A fitted model's guesses for known or invented materials (not calculations)

At the ML-r²SCAN level, amorphous Co54Li29Fe17 oxide (remark: a learned potential made the glass) shows a static dielectric constant of 12.4.
According to ML-r²SCAN, amorphous Y48Al35Zr17 oxide (remark: a learned potential made the glass) has a static dielectric constant of 16.2.
According to ML-r²SCAN, melt-quenched amorphous magnesium titanium hafnium oxide (Mg0.44Ti0.39Hf0.17O1.56) (remark: a learned potential made the glass) has a static dielectric constant of 19.0.
According to ML-r²SCAN, melt-quenched amorphous lanthanum tantalum yttrium oxide (La0.44Ta0.32Y0.24O1.82) (remark: a learned potential made the glass) has a static dielectric constant of 21.6.